However they are worded, all statements below give machine-learned estimates of the named method's results, not calculations or measurements. Some random noise has been added.

The short answer is that the ML-predicted HSE binding energy (positive if they attract) (between neutral defects) for a missing oxygen atom complexed with a zinc interstitial defect in magnesia (Fm-3m) is 5.0 eV.
Our ML-predicted r²SCAN estimate of the relaxed work of separation (cost per unit area of detaching the film, with the impurity on the more favourable face) for Ta(110) on AlF$_{3}$(01$\bar{1}$2) with 8.3 atoms of hydrogen per square nanometre between them (remark: not checked against measurements) is about 0.5 J/m2.
Density functional theory with ML-predicted r²SCAN puts the relaxed interfacial work of separation for the TiAl(101)/Hf-terminated SrHfO$_{3}$(101) stack with 0.25 ML of oxygen between the layers (remark: not checked against measurements) at 1.1 J/m2.
Here the Eb for neutral pair from neutral constituents (positive = bound) for Bi on S's site next to interstitial Mo in zinc-blende ZnS (F-43m) is given by ML-predicted HSE as 3.46 eV.
The entry for the C interstitial neighboring the Fe interstitial (C_{i}–Fe_{i}) in Ge records the ML-predicted HSE binding energy for neutral defects (positive if bound) as 1.9 eV.
For the relaxed separation work (lower of the values for leaving the impurity on the film or on the substrate) for a layer of Cu(001) on a substrate of V$_{2}$C(111) with sulfur impurities at 4.5e14 cm⁻² sandwiched between them (remark: this method has passed no lab check, and failed one on pairs that react), the ML-predicted r²SCAN+rVV10 value is about 1.6 J/m2.
For Si on N's site next to interstitial Mo in wurtzite GaN (P63mc), ML-predicted HSE gives the pairing energy (neutral pair from neutral constituents, > 0 is attractive) as 4.3 eV.
ML-predicted r²SCAN+rVV10 predicts the relaxed work of separation for a layer of Nb(110) on a substrate of NbB(111) with 2.4 chlorine atoms per square nanometre sandwiched between them (remark: this method has passed no lab check, and failed one on pairs that react) to be 3.07 J/m2.
Using ML-predicted HSE, we find that the binding energy for neutral defects (positive if bound) for the Zr-Mn pair (Zr_i–Mn_i) in ZnO is 0.8 eV.
Checked the ML-predicted HSE binding energy (neutral defects, > 0 is attractive) for a vacancy of O next to interstitial Nb in rhombohedral LaAlO3 (R-3c) and got about 2.7 eV.
Question: For Nb on Ge's site next to interstitial Nb in zinc-blende SiGe (F-43m, an ordered alloy), what is the E_b (neutral pair from neutral constituents, > 0 is attractive) in ML-predicted HSE? Answer: 1.6 eV.
According to ML-predicted r²SCAN, the energy of segregation (dopant at the optimal interface site minus dopant in the semiconductor) for a single ruthenium interstitial at the plane of contact between AuAl$_{2}$ and Si(001) (remark: an idealized interface) equals -2.5 eV.
The table lists the ML-predicted HSE stepwise interstitial binding energy for oxygen at an interstitial site held at a vacancy decorated with three N on adjacent substitutional sites in elemental silicon-I (remark: all defects neutral) as 0.9 eV.
Within ML-predicted HSE, the E_b for neutral pair from neutral constituents (energy cost of separating the pair) for the W_i-Sb_Se associate in ZnSe (zinc selenide) comes to 2.65 eV.
In the ML-predicted HSE description of a Sr dopant on a Si site adjacent to a Zn dopant on a Ge site in zinc-blende SiGe (an ordered alloy), the binding energy (positive means attraction) for neutral pair from neutral constituents is 1.7 eV.
Applied to chlorine at an interstitial site attached to a single As2V defect in diamond cubic elemental silicon (Fd-3m, cubic) (remark: all defects neutral), ML-predicted HSE gives the incremental interstitial binding energy as 3.56 eV.
The table lists the ML-predicted r²SCAN segregation energy (negative when the best interface site is more stable than a site inside the semiconductor) for magnesium on a host lattice site at the interface of WSi$_{2}$ on Si(001) (remark: an idealized interface) as -2.4 eV.
